Q: What does ML-HSE06 give for NaMo4Re(CO)20(C2HNF2)3(CN)F2 [P1, #1]?
A: The estimated band gap is 1.8 eV.

Task: estimate the ML-HSE06 result for Mo2NCl7 [Imma, #74].
Answer: estimated band gap 1.8 eV

Task: estimate the ML-HSE06 result for C30H15IN9 [P1, #1].
Answer: estimated band gap 0.5 eV

Q: What does ML-HSE06 give for Pt3HfO8 [P63mc, #186]?
A: The estimated band gap is 3.1 eV.

Q: What does ML-HSE06 give for Rb2NiBr5 [I4mm]?
A: The estimated band gap is 0.6 eV.

Q: What does ML-evGW0 give for SrSb2SnO6 [R3m, #160]?
A: The estimated band gap is 4.9 eV.

Q: What does ML-HSE06 give for Y35ScMo6O72 [P1, #1]?
A: The estimated band gap is 3.6 eV.

Task: estimate the ML-G0W0 with spin-orbit coupling result for Na2TiGeS5 [P4/nmm, #129].
Answer: estimated band gap 2.6 eV

Task: estimate the ML-HSE06 result for Ba6Li2Te [P21/c].
Answer: estimated band gap 0.0 eV

Q: What does ML-HSE06 give for AgVO4 [C2/m, #12]?
A: The estimated band gap is 1.7 eV.

Q: What does ML-HSE06 give for Ga(PoO3)(OH) [P21/m]?
A: The estimated band gap is 4.2 eV.

Task: estimate the ML-HSE06 result for Mg3Be2Cd2Se7 [Cc, #9].
Answer: estimated band gap 3.1 eV

Q: What does ML-HSE06 give for Mg3MnSe4 [C2/c]?
A: The estimated band gap is 2.8 eV.

Task: estimate the ML-HSE06 result for AgSbS2 [R-3m].
Answer: estimated band gap 0.5 eV

Q: What does ML-HSE06 give for Ca2MgSnTe4 [R-3m, #166]?
A: The estimated band gap is 1.6 eV.

Task: estimate the ML-HSE06 result for Ca8Ta3NbAl4O24 [P4mm].
Answer: estimated band gap 4.1 eV